- Sr$_2$Au$_2$In (space group C2/c), (100) surface plane: ML-r²SCAN adsorption energy of H by r2SCAN -0.3 eV
- Ni2FeAl (space group Fm-3m), (110) surface: ML-RPBE adsorption energy of N by RPBE -0.4 eV
- Hf$_3$Re$_2$Cu (space group P4/mmm), (001) surface plane: an ML model of the study of adsorption in HSE06 (starting from r²SCAN's structures) adsorption energy of OH by HSE06 -1.8 eV
- MoFe$_3$B$_4$ (space group Pmmn), (010) surface plane: ML-RPBE adsorption energy of H by RPBE -0.2 eV
- Sr$_2$Ac$_8$Ga$_7$Si (space group C2/m), (001) surface plane: an ML model of the study of adsorption in HSE06 (starting from r²SCAN's structures) adsorption energy of OH by HSE06 -1.9 eV
- Co$_3$GaB (space group Pm$\bar{3}$m), (110) surface plane: ML-r²SCAN adsorption energy of O by r2SCAN -0.7 eV
- Ca$_2$Nb$_2$O$_7$ (space group P$\bar{1}$), (001) surface plane: an ML model of the study of adsorption in HSE06 (starting from r²SCAN's structures) adsorption energy of OH by HSE06 2.2 eV
- Nb$_4$GaC$_3$ (space group P6$_3$/mmc), (0001) surface plane: ML-r²SCAN adsorption energy of H by r2SCAN -1.2 eV
- MnAg$_3$ (space group Pm$\bar{3}$m), (111) surface plane: ML-RPBE adsorption energy of OH by RPBE -0.1 eV
- Ni$_6$GeAs (space group P4/mmm), (111) surface plane: an ML model of the study of adsorption in HSE06 (starting from r²SCAN's structures) adsorption energy of H by HSE06 -0.9 eV
- Y2MnC2 (space group Pnma), (001) surface: ML-RPBE adsorption energy of CO by RPBE -1.9 eV
- MnScTi$_2$ (space group P$\bar{3}$m1), (0001) surface plane: ML-RPBE adsorption energy of Cl by RPBE -2.6 eV
- Zn$_5$TeSe$_4$ (space group I$\bar{4}$), (101) surface plane: ML-RPBE adsorption energy of O by RPBE 2.0 eV
- Mg9Ga7Cu16Ag3 (space group Immm), (001) surface: ML-RPBE adsorption energy of H by RPBE 0.0 eV
- Sc$_7$In$_2$Te$_2$ (space group Imm2), (010) surface plane: ML-RPBE adsorption energy of H by RPBE -1.1 eV
- Sr$_2$ZnGe$_2$ (space group C2/m), (101) surface plane: ML-RPBE adsorption energy of H by RPBE -0.3 eV